Compound	Theory	Energy per unit interface area [J/m^2]
PtBi2/GaSb(100) interface	ML-r2SCAN meta-GGA	0.6
Sc5Si3/AlP(001) interface	ML-r2SCAN meta-GGA	0.1
TaRu/GaN(000-1) interface	ML-r2SCAN meta-GGA	0.9
V3Si/GaN(0001) interface	ML-r2SCAN meta-GGA	1.0